Within ML-r2SCAN+rVV10 with HSE06 band edges, a rhombohedral Ti8C5(0001)/orthorhombic GeS(100) stack (remark: this method failed a lab check) is found to have an electron barrier of 0.47 eV.

Within ML-r2SCAN+rVV10 with HSE06 band edges, an AlB2-type ThNi2(10-11)/tetragonal Bi2O2Se(101) stack (remark: this method failed a lab check) is found to have an electron barrier of -0.72 eV.

Within ML-r2SCAN+rVV10 with HSE06 band edges, a cubic ScPd3(100)/rhombohedral Ca2AsI(10-14) stack (remark: this method failed a lab check) is found to have an electron barrier of 0.85 eV.

Fd-3m YIr2(111) on F-43m AlP(110) was studied in ML-r2SCAN+rVV10 with HSE06 band edges (remark: this method failed a lab check), where its electron barrier equals 0.69 eV.

Within ML-r2SCAN+rVV10 with HSE06 band edges, P63/mmc Ti2AlC(0001) on C2/c BiVO4(010) (remark: this method failed a lab check) is found to have an electron barrier of 0.33 eV.

a cubic ScSb(100)/α-GaGeTe(0001) stack was studied in ML-r2SCAN+rVV10 with HSE06 band edges (remark: this method failed a lab check), where its electron barrier equals 0.37 eV.

a tetragonal MnIr(112)/cubic Li2Te(110) stack was studied in ML-r2SCAN+rVV10 with HSE06 band edges (remark: this method failed a lab check), where its electron barrier equals 1.38 eV.

Within ML-r2SCAN+rVV10 with HSE06 band edges, Cmcm TiSi2(001) on I4/mmm Sr3Ti2O7(001) (remark: this method failed a lab check) is found to have an electron barrier of 0.09 eV.

Within ML-r2SCAN+rVV10 with HSE06 band edges, a rhombohedral PdCoO2(01-12)/rhombohedral RbLuO2(0001) stack (remark: this method failed a lab check) is found to have an electron barrier of 4.40 eV.

Within ML-r2SCAN+rVV10 with HSE06 band edges, P63/mmc Cr2AlC(10-10) on Pbca PdS2(001) (remark: this method failed a lab check) is found to have an electron barrier of 0.36 eV.

Within ML-r2SCAN+rVV10 with HSE06 band edges, a TaN(10-10) (P-62m)/tetragonal GeO2(101) stack (remark: this method failed a lab check) is found to have an electron barrier of 0.39 eV.

Pm-3m Ti3AlN(110) on I-42m Zr3GeO8(103) was studied in ML-r2SCAN+rVV10 with HSE06 band edges (remark: this method failed a lab check), where its electron barrier equals 1.32 eV.